Q: What does ML-r²SCAN+rVV10 with HSE06 band edges give for a substitutional Pb impurity at the Bi site (Pb_Bi) in BiSb3Te6 (No. 8) (growth conditions giving the lowest defect formation energy) (remark: further charges may be stable)?
A: The defect formation energy E^f for a mid-gap Fermi level is -0.11 eV.